All values below are estimates from a machine-learned model of what the named method would give, not calculations or measurements. Some random noise has been added.

The relaxed adhesion energy (work per area to split the interface, minimized over which surface keeps the impurity) that ML-estimated r2SCAN+rVV10 assigns to Bi(0001) on NiSi(210) (MnP structure) with a sheet density of 1.0e15 B atoms per cm² between them (remark: this method has passed no lab check, and failed one on pairs that react) is about 0.66 J/m2.
Our ML-estimated r2SCAN estimate of the relaxed work of adhesion for Ru(0001) deposited over Cr at a dose of 1.0e15 cm^-2 on RuO2(110) (rutile structure) (remark: not checked against measurements) is 2.99 J/m2.
With exchange and correlation described by ML-estimated r2SCAN, the separation energy per unit area (after relaxation, impurity kept on the side that minimizes the energy) for an overlayer of In(101) on C49-type ZrSi2(001) with B at a dose of 5.5e14 cm^-2 at the buried interface (remark: not checked against measurements) is 0.8 J/m².
Within the ML-estimated r2SCAN+rVV10 approximation, the relaxed adhesion energy (work per area to split the interface, minimized over which surface keeps the impurity) for the Os(0001)/C-ended WC(0001) (tungsten carbide structure) stack with a sheet density of 8.0e14 Cl atoms per cm² between the layers (remark: this method has passed no lab check, and failed one on pairs that react) takes the value about 0.7 J/m2.
For the separation energy per unit area (after relaxation, impurity kept on the side that minimizes the energy) for the Sr(001)/rock salt-type TiC(001) interface after the addition of 1.3e15 Mg atoms per square centimetre (remark: not checked against measurements), the ML-estimated r2SCAN value is 1.07 J/m².
Evaluating the relaxed adhesion energy (work per area to split the interface, minimized over which surface keeps the impurity) for the Pd(001)/polar orthorhombic hafnia-type HfO2(210) interface after the addition of 3.5 H atoms per square nanometre (remark: this method failed a lab check: a work of adhesion's change between two substrates) with ML-estimated r2SCAN+rVV10 gives about 1.40 J/m².
With ML-estimated r2SCAN, the work of separation (relaxed separated slabs minus the joined interface, per unit area, with the impurity on its preferred side) for the Bi(0001)/Al-ended V2AlC(0001) (211 MAX structure) stack with Cr at 0.43 monolayer coverage between the layers (remark: not checked against measurements) is about 0.9 J/m².
Based on ML-estimated r2SCAN, the interfacial work of separation for the Ta(110)/Sc2O3(110) (bixbyite structure) interface with an amount of Cl equivalent to 1/4 ML (remark: not checked against measurements) is estimated at about 0.79 J/m2.
The ML-estimated r2SCAN+rVV10 number for the relaxed work of separation (impurity left on the energetically preferred surface) of a layer of Cd(0001) on a substrate of MoSi2(110) (molybdenum disilicide structure) with S at 3.8 atoms per nm² sandwiched between them (remark: this method has passed no lab check, and failed one on pairs that react) is about 0.72 J/m2.
[ML-estimated r2SCAN] The film-substrate work of separation (including relaxation, with the impurity remaining on the surface where it is more stable) for the Cu(111)/Ta-ended ε-Fe2N-type Ta2N(0001) interface with 11.0 atoms/nm² of O (remark: not checked against measurements) is 0.5 J/m².
What does ML-estimated r2SCAN give for the work of separation after relaxation of a film of Rh(001) on B-ended NbB2(0001) (aluminium diboride structure) with a sheet density of 5.2e14 F atoms per cm² at the interface (remark: not checked against measurements)? about 1.4 J/m2.
[ML-estimated r2SCAN+rVV10] The work of separation (relaxed separated slabs minus the joined interface, per unit area, with the impurity on its preferred side) for Al(001)/β-gallia-type Ga2O3(010) with N at 1.50 monolayer coverage between film and substrate (remark: this method failed a lab check: a work of adhesion's change between two substrates) is about 2.2 J/m².
